Machine-learning estimates for real and hypothetical materials (not calculations)

Co$_4$B$_3$Ru$_{15}$Au$_2$ [P$\bar{4}$3m], (1 1 0) surface | an ML model of the study of adsorption in HSE06+D4 (starting from r²SCAN+rVV10's structures) | adsorption energy ΔE_O calculated with HSE06+D4: -0.6 eV
Li2Zr7S9 [P-6m2] | ML-DFT-r2SCAN | G: 66 GPa